Neural-network predictions for real and hypothetical materials (not first-principles results):

ML-DFT-r2SCAN gives one calcium and one zinc atom with their lattice sites swapped in CaZnP2O7 (space group P21/c) (charge: 0) a total energy change on exchanging the positions of two nearby atoms of 1.40 eV.
ML-DFT-r2SCAN predicts that one tin and one zirconium atom with their lattice sites swapped in HfZr2SnO8 (space group Cmmm) (charge: 0) has a total energy change on exchanging the positions of two nearby atoms of -0.15 eV.
ML-DFT-r2SCAN gives one barium and one molybdenum atom with their lattice sites swapped in ordered Ba0.5Sr1.5MoO5 (space group Pnma) (charge: 0) a total energy change on exchanging the positions of two nearby atoms of 5.57 eV.
ML-DFT-r2SCAN gives N and O on each other's sites in La3ONSe2 (space group C2/m) (charge: 0) a total energy change on exchanging the positions of two nearby atoms of 0.16 eV.
ML-r2SCAN+rVV10 gives Si and Se on each other's sites in Si3Sb3Te2Se4 (space group Imm2) (charge: 0) a total energy change on exchanging the positions of two nearby atoms of 1.53 eV.
ML-DFT-r2SCAN predicts that one cobalt and one selenium atom with their lattice sites swapped in CoSe (space group Pm-3m) (charge: 0) has a total energy change on exchanging the positions of two nearby atoms of 4.47 eV.
ML-DFT-r2SCAN predicts that one gallium and one platinum atom with their lattice sites swapped in Pt2Ga3 (space group P-3m1) (charge: 0) has a total energy change on exchanging the positions of two nearby atoms of 1.74 eV.
ML-DFT-r2SCAN predicts that one magnesium and one zirconium atom with their lattice sites swapped in MgZr3N4 (space group Cmmm) (charge: 0) has a total energy change on exchanging the positions of two nearby atoms of -0.27 eV.
ML-DFT-r2SCAN predicts that Ag and Ga on each other's sites in Ag2Ga2TeS3 (space group C2) (charge: 0) has a total energy change on exchanging the positions of two nearby atoms of 1.51 eV.
ML-DFT-r2SCAN gives one rhodium and one ruthenium atom with their lattice sites swapped in MnRuRhGa (space group F-43m) (charge: 0) a total energy change on exchanging the positions of two nearby atoms of -0.06 eV.
ML-DFT-r2SCAN predicts that one boron and one silicon atom with their lattice sites swapped in Co5SiB2 (space group I4/mcm) (charge: 0) has a total energy change on exchanging the positions of two nearby atoms of 1.46 eV.
ML-DFT-r2SCAN predicts that one gallium and one scandium atom with their lattice sites swapped in ScGa (space group Pm-3m) (charge: 0) has a total energy change on exchanging the positions of two nearby atoms of 1.93 eV.
ML-DFT-r2SCAN gives Ga and Te on each other's sites in Ga3Te (space group Pm-3n) (charge: 0) a total energy change on exchanging the positions of two nearby atoms of 0.65 eV.
ML-DFT-r2SCAN predicts that one hafnium and one titanium atom with their lattice sites swapped in Ti2Hf3N4 (space group P-3m1) (charge: 0) has a total energy change on exchanging the positions of two nearby atoms of -0.16 eV.
ML-DFT-r2SCAN predicts that one antimony and one selenium atom with their lattice sites swapped in BiSb3Se5 (space group R-3) (charge: 0) has a total energy change on exchanging the positions of two nearby atoms of 1.05 eV.
ML-DFT-r2SCAN predicts that Bi and Na on each other's sites in NaBiF4 (space group I41/a) (charge: 0) has a total energy change on exchanging the positions of two nearby atoms of 1.13 eV.
ML-DFT-r2SCAN predicts that one germanium and one tantalum atom with their lattice sites swapped in Ta3Ge (space group I-4) (charge: 0) has a total energy change on exchanging the positions of two nearby atoms of 2.84 eV.
ML-DFT-r2SCAN gives one lanthanum and one zinc atom with their lattice sites swapped in SrLaZn4 (space group Pmmm) (charge: 0) a total energy change on exchanging the positions of two nearby atoms of 1.86 eV.
ML-DFT-r2SCAN gives Rh and Ta on each other's sites in TaRh (space group P4/nmm) (charge: 0) a total energy change on exchanging the positions of two nearby atoms of 1.53 eV.
ML-DFT-r2SCAN predicts that one palladium and one calcium atom with their lattice sites swapped in CaPd5C3 (space group P1) (charge: 0) has a total energy change on exchanging the positions of two nearby atoms of 2.56 eV.
ML-DFT-r2SCAN predicts that Sr and Mg on each other's sites in SrMgF4 (space group I41/a) (charge: 0) has a total energy change on exchanging the positions of two nearby atoms of 1.43 eV.
ML-r2SCAN+U gives one strontium and one iridium atom with their lattice sites swapped in double perovskite Sr2FeIrO6 (space group P21/c) (charge: 0) a total energy change on exchanging the positions of two nearby atoms of 4.16 eV.
ML-r2SCAN+rVV10 gives Zn and Mn on each other's sites in MnZnTe2 (space group P-4m2) (charge: 0) a total energy change on exchanging the positions of two nearby atoms of 0.06 eV.
ML-DFT-r2SCAN predicts that one platinum and one vanadium atom with their lattice sites swapped in VPtAs (space group Pnma) (charge: 0) has a total energy change on exchanging the positions of two nearby atoms of 1.67 eV.